- Sc2Mg2Ge in Fd-3m: ML-r2SCAN+rVV10 B_0 62 GPa
- amorphous Ta47Si38Sc15 oxynitride with 10% N: ML-DFT-r2SCAN (remark: a learned potential made the glass) predicted bandgap with tail states 3.24 eV
- AlP(110) contacted by WIr: ML-r2SCAN with HSE06 band edges (remark: this method failed a lab check) Schottky barrier height for electrons 0.69 eV
- non-crystalline CoFeNb (atomic ratio Co:Fe:Nb = 65:24:11): ML-DFT-r2SCAN (remark: a learned potential made the glass) formation energy per atom (E_form) 0.08 eV per atom